Cs2NaAlF6 (R-3m) by ML-r2SCAN → Debye temperature of the mean phonon frequency 478 K
monoclinic BaF₄K (C2/c) by ML-r2SCAN shifted to the HSE06 gap → onset of direct absorption at 1 per μm 3.1 eV
orthorhombic C₁₆H₁₆CaO₅S (Cmc2₁) by ML-r2SCAN+rVV10 → electron mass (along c) 6 m_e
SrYScZrO6 (R3) by ML-HSE06 → predicted least direct gap 6.0 eV
Al₀.₆₆Hf₀.₃₄O₁.₅₂₄N₀.₀₉₇ glass by ML-r2SCAN+rVV10 (remark: a learned potential made the glass) → mean bond length 1.93 Å
trigonal InMnO₇Re (P3̄) by ML-r2SCAN+U → distance to the next conduction band of its spin 0.0 eV
cubic CeF₆Mo (Fm3̄m) by ML-r2SCAN+U → predicted least direct gap slope with log volume 0.9 eV
rhombohedral Bi₃Li₃PuS₈ (R3̄m) by ML-r2SCAN+rVV10 shifted to the HSE06 gap → birefringence at long wavelengths 0.26
trigonal CoSnV (P3̄1m) by ML-r2SCAN → resistivity times mean free path 28 ×10⁻¹⁶ Ω m²
K2PbS2 (P21/c) by ML-DD-r2SCANH with spin-orbit coupling → excess of the least direct gap over the band gap by DD-r2SCANH 0.03 eV
Ni11Ge2Te4 (P4mm) by ML-r2SCAN → reflectance (650 nm) 62 %
tetragonal MnNbSi₂ (P4/nmm) by ML-r2SCAN → volume 14 Å³ per atom
tetragonal BGa₃Ir₄ (P4/mmm) by ML-r2SCAN → reflectance (550 nm) 46 %
hexagonal Au₂Ga₃Mg₃V (P6̄2m) by ML-r2SCAN (remark: probably metallic, and in good metals electrons carry most of the heat) → minimum lattice thermal conductivity 0.73 W/(m K)
orthorhombic Bi₂PtRh₂S₆Se (P2₁2₁2₁) by ML-r2SCAN → largest shear thickness coupling k2 0 %
tetragonal Br₄F₄SnSr₃ (P4mm) by ML-r2SCAN + SOC → conduction spin splitting 2 meV